Crystal & Symmetry & Theory & Bulk modulus B [GPa] \\
\hline
Mn5Fe4Ga3 & P4/mmm & ML-DFT (r2SCAN) & 110 \\
Y$_{7}$In$_{16}$Sb & Cm, monoclinic & ML-DFT (r2SCAN) & 60 \\
Sr$_{3}$InAg$_{2}$Pt & R$\bar{3}$m, rhombohedral & ML-DFT (PBEsol) & 41 \\
Mg$_{2}$SiN$_{4}$ & P$\bar{4}$, tetragonal & ML-DFT (r2SCAN) & 137 \\
La2Pd6Ge & R-3m & ML-DFT (r2SCAN) & 120 \\
Zr$_{3}$BN$_{5}$ & P2/m, monoclinic & ML-DFT (r2SCAN) & 214 \\
Ag2MgH4 & Cmmm & ML-r2SCAN+rVV10 & 51 \\
Y$_{5}$RuSb$_{4}$ & P4/mmm, tetragonal & ML-DFT (r2SCAN) & 69 \\
Ra2UF8 & C2/m & ML-r2SCAN+U & 59 \\
MgSi2B12 & Pbcm & ML-DFT (r2SCAN) & 178 \\
Sr2N2Cl & C2/c & ML-r2SCAN+rVV10 & 50 \\
Mg2Zn3 & Cmce & ML-DFT (r2SCAN) & 65 \\